Values estimated by a neural network for materials that may not exist.

Sc2AgPd9Au8 intermetallic (space group Im-3m) by ML-DFT-r2SCAN -> interband ε2 (0.75 eV) 39.5
TbHgSn intermetallic (space group P6_3mc) by ML-DFT-r2SCAN -> interband ε2 (0.75 eV) 16.7
titanium strontium antimonide (Ti2SrSb4) (space group P-4m2) by ML-r2SCAN+rVV10 -> interband ε2 (0.75 eV) 23.3
VCu2P3 (space group Pmc21) by ML-DFT-r2SCAN -> interband ε2 (0.75 eV) 31.8
Sr2Ni4Si3Sb (space group P-4m2) by ML-DFT-r2SCAN -> interband ε2 (0.75 eV) 41.8
VTe2F (space group P-6m2) by ML-r2SCAN+rVV10 -> interband ε2 (0.75 eV) 15.8
GeNi3Al2 (space group P-3m1) by ML-DFT-r2SCAN -> interband ε2 (0.75 eV) 18.9
MgCo4Al3 intermetallic (space group P4/mmm) by ML-DFT-r2SCAN -> interband ε2 (0.75 eV) 24.0
Sc6Fe3Cu4Au2 intermetallic (space group P-6) by ML-DFT-r2SCAN -> interband ε2 (0.75 eV) 53
TiTa2Au intermetallic (space group Ama2) by ML-DFT-r2SCAN -> interband ε2 (0.75 eV) 59
yttrium nickel tin germanide (Y7Ni4Sn2Ge8) (space group P3) by ML-DFT-r2SCAN -> interband ε2 (0.75 eV) 33.5
ZrPtGa intermetallic (space group Pnma) by ML-DFT-r2SCAN -> interband ε2 (0.75 eV) 33.6